A fitted model's guesses for possibly hypothetical materials:

formula  theory  electron barrier height [eV]
Rh(111)/BaO-terminated cubic perovskite-type BaSnO3(001) interface  ML-r²SCAN+rVV10 with HSE06 band edges  0.1
Al(111) on Li2O(110) (antifluorite structure)  ML-r²SCAN+rVV10 with HSE06 band edges  2.6
Al(111) on BaO(001) (rock salt structure)  ML-r²SCAN+rVV10 with HSE06 band edges  0.4
Re(0001)/rock salt-type NaF(110) interface  ML-r²SCAN+rVV10 with HSE06 band edges  3.3
Ru(0001)/orthorhombic perovskite-type YAlO3(001) interface  ML-r²SCAN+rVV10 with HSE06 band edges  3.5
Au(001)/orthorhombic perovskite-type SrHfO3(001) interface  ML-r²SCAN+rVV10 with HSE06 band edges  2.8
Pb(001)/lithium niobate-type LiTaO3(11−20) interface  ML-r²SCAN+rVV10 with HSE06 band edges  0.9
Tl(0001) on ZnF2(110) (rutile structure)  ML-r²SCAN+rVV10 with HSE06 band edges  0.6